| Crystal | Symmetry | Case | Method | Remark | Result |
|---|---|---|---|---|---|
| Ga3NiBa4 | Pmm2 | - | ML-r²SCAN | - | free-carrier plasma frequency 2.21 eV |
| Sn3Al6ScLa | R-3 | - | ML-r²SCAN | - | formation enthalpy -0.26 eV/atom |
| Hg2P3Cl | C2/c | - | ML-HSE06 | - | optical dielectric constant 9.1 |
| andalusite (Al2SiO5) | - | Cl substitutional on O | ML-HSE06 | further charges may be stable | (0/−1) defect level above the top of the valence band 5.49 eV |
| Ag2TiTe3 | C2/m | - | ML-HSE06+SOC | - | effective hole mass 0.34 m_0 |
| a-Si-Y-Ti-Ta-O (cation ratio Si:Y:Ti:Ta = 61:26:7:6) | - | - | ML-r²SCAN | a learned potential made the glass | energy of formation -3.16 eV/atom |
| Ni5Ba6O15 | R32 | - | ML-HSE06 | - | optical dielectric constant 5.01 |
| junction between Cd0.4375Mg0.5625S0.9375Se0.0625 and MgSe0.75S0.25 on a (001) InP substrate | - | - | ML-HSE06+SOC | this method failed a lab check | conduction band offset Ec(MgS0.25Se0.75) − Ec(Cd0.4375Mg0.5625S0.9375Se0.0625) 0.59 eV |
| Hf2Li2Rb2S3O3 | P1 | (113)-oriented surface | ML-r²SCAN | - | ionization energy 4.69 eV |
| amorphous Ga9Sb7Se78S6 | - | - | ML-HSE06 | a learned potential made the glass | estimated gap without tail states 1.77 eV |
| amorphous Si57Ti25Al18 oxynitride with 14% N | - | - | ML-r²SCAN | a learned potential made the glass | energy of formation -2.68 eV/atom |
| a-Ti-Si-Na-O (cation ratio Ti:Si:Na = 46:32:22) | - | - | ML-r²SCAN | a learned potential made the glass | dielectric constant κ (static) 11.7 |
| HfN(100) contact to monolayer arsenene | - | - | ML-r2SCAN+rVV10 | - | rigid work of separation 1.71 J/m2 |
| film of In(101) on CaCO3(10−14) | - | - | ML-r2SCAN+rVV10 with HSE06 band edges | - | ΦBn 3.27 eV |
| TaGa2 | Pnma | (013) surface | ML-r²SCAN | - | surface energy per unit area 1.49 J/m2 |
| Y2ZrBeB5 | P-6m2 | - | ML-r²SCAN | - | shear modulus 152 GPa |
| AgRbGeS3 | C2/m | - | ML-r2SCAN+rVV10 | - | formation enthalpy -0.69 eV/atom |
| a-Si-Na-P-O (cation ratio Si:Na:P = 67:23:10) | - | - | ML-r2SCAN with HSE06's shift | a learned potential made the glass; this method failed a lab check | estimated Eg (Tauc) 6.64 eV |
| V4AlSn | Cmmm | - | ML-r²SCAN | - | estimated VBM–CBM gap 0.00 eV |
| iron-tantalum-boron metallic glass (47 at.% Fe, 14 at.% Ta and 39 at.% B) | - | - | ML-r²SCAN | a learned potential made the glass; the modulus is about 15% above a fully relaxed glass's | Young's modulus 224 GPa |
| Ta4TiPb5O17 | Pm | - | ML-r²SCAN | - | direction-averaged coefficient of linear thermal expansion (CLTE) at 300 K 6.4 ppm/°C |
| TiO2(101) [P42/mnm]/Sr3V2O8(01-12) [R-3m] heterojunction | - | - | ML-r2SCAN+rVV10 with HSE06 band edges | - | valence band offset Ev(TiO2) − Ev(Sr3V2O8) 1.15 eV |
| IrBaF | P4/nmm | (201)-oriented surface | ML-r²SCAN | - | surface energy per unit area 0.57 J/m2 |
| ZnYRbS3 | Cmcm | - | ML-r2SCAN+rVV10 | - | estimated VBM–CBM gap 3.11 eV |
| PbSnV2O8 | C2/m | - | ML-r²SCAN | - | conduction-band effective mass 2.70 m_0 |
| β-Al0.5Ga1.5O3/β-Al1.25In0.5Ga0.25O3 on β-Ga2O3(−201) | - | - | an ML model of a dielectric-dependent hybrid+SOC | this method failed a lab check | conduction band offset Ec(β-Al1.25In0.5Ga0.25O3) − Ec(β-Al0.5Ga1.5O3) 0.29 eV |
| amorphous Fe46P27Hf15C12 | - | - | ML-r²SCAN | a learned potential made the glass; the modulus is about 15% above a fully relaxed glass's | Young's modulus 150 GPa |
| CeO2(110) [Fm-3m]/BaGeF6(10-10) [R-3m] heterojunction | - | - | ML-r2SCAN+rVV10 with HSE06 band edges | - | valence band offset Ev(CeO2) − Ev(BaGeF6) 3.89 eV |
| Li2MgS2 | P-3m1 | neutral S vacancy defect, under sulfur-rich conditions | ML-r²SCAN | - | defect formation energy 5.11 eV |
| Pd5In4ZnZr12 | Pmma | (100)-oriented surface | ML-r²SCAN | - | surface energy per unit area 1.63 J/m2 |
| MgGe4S2 | R-3m | - | ML-r2SCAN+rVV10 | - | bulk modulus B 62 GPa |
| amorphous Zn47Sb33Sn20 oxide | - | - | ML-r2SCAN+rVV10 | a learned potential made the glass | Young's modulus 103 GPa |